A fitted model's guesses for possibly hypothetical materials

Crystal; Method; Remark; Separation work [J m⁻²]
film of Cu3Al(100) on gold(110), coincidence cell 3; ML-r²SCAN+rVV10; this method failed a lab check; 2.78